{"compound": "crystalline Ta3Ru on amorphous Al2O3", "method": "ML-r2SCAN meta-GGA", "remark": "a learned potential made the glass", "unrelaxed W_sep [J m-2]": 3.1}
{"compound": "CaGeP2", "space_group": "P4_12_12", "system": "Ge-site B (BGe)", "method": "an ML model of the study of a defect (r²SCAN, against HSE06's band edges)", "remark": "further charges may be stable", "defect formation energy for a midgap Fermi level, minimized over the allowed atomic chemical potentials [eV]": 1.7}
{"compound": "amorphous Ca2Y2O5 on GaN", "method": "ML-r²SCAN with hybrid band edges", "remark": "a learned potential made the glass; this method failed a lab check", "conduction-band offset ΔEc (insulator relative to the semiconductor) [eV]": 1.3}
{"compound": "SnSb12Ir2Pt6Rh4", "space_group": "R3m", "method": "ML-r2SCAN meta-GGA", "plasma frequency [eV]": 3.5}
{"compound": "Hf5MoN6", "space_group": "C2/m", "method": "ML-DFT (PBEsol)", "E_form [eV per atom]": -1.6}
{"compound": "crystalline Au3Pt on a-HfO2", "method": "ML-r2SCAN meta-GGA", "remark": "a learned potential made the glass; this method failed a lab check", "Φm,eff [eV]": 5.3}
{"compound": "ErCuP", "space_group": "P63/mmc", "method": "ML-r2SCAN meta-GGA", "intrinsic resistivity at 300 K [uOhm cm]": 27}
{"compound": "LaTiVSi2", "space_group": "P1", "system": "(001) surface", "method": "ML-r2SCAN meta-GGA", "surface energy [J m-2]": 1.4}
{"compound": "MnVSbO6", "space_group": "Pbcn", "method": "ML-r²SCAN+U", "predicted bandgap energy [eV]": 1.1}
{"compound": "amorphous Si82Al18 oxynitride with 24% N", "method": "ML-r²SCAN with HSE06's shift", "remark": "a learned potential made the glass; this method failed a lab check", "predicted Eg (Tauc) [eV]": 5.8}
{"compound": "cubic AlP(110) covered by cubic LaSn3(110)", "method": "ML-r²SCAN+rVV10", "remark": "this method failed a lab check", "work of separation W_sep [J m-2]": 1.1}
{"compound": "amorphous Se0.32Sb0.24S0.23Si0.21", "method": "an ML model of a learned potential", "mass density (ρ) [g/cc]": 3.6}
{"compound": "amorphous silicon tantalum oxynitride (Ta/(Si+Ta) = 0.25, N/(N+O) = 0.1)", "method": "an ML model of a learned potential", "mass density (ρ) [g/cc]": 3.5}
{"compound": "amorphous lanthanum silicon oxynitride (Si/(La+Si) = 0.49, N/(N+O) = 0.29)", "method": "ML-r2SCAN meta-GGA", "remark": "a learned potential made the glass", "formation energy [eV per atom]": -2.8}
{"compound": "Li3PrSe3", "space_group": "R3c", "method": "ML-r²SCAN+rVV10", "mh* [m0]": 0.8}
{"compound": "amorphous Si22Te47Se31", "method": "ML-r²SCAN+rVV10", "remark": "a learned potential made the glass", "Young's modulus (Y) [GPa]": 14}